Rough figures, taken from calculations and perturbed at random

Crystal & Space group & System & Functional & Result \\
\hline
monoclinic ZrO2 & - & Ge on Zr's site next to N on O's site & approximate HSE06 & E(-1/-3) − E_VBM 4.31 eV \\
o-HfO2 & Pca21 & oxygen vacancy & approximate HSE06 & +1/0 ionization level above the VBM 4.29 eV \\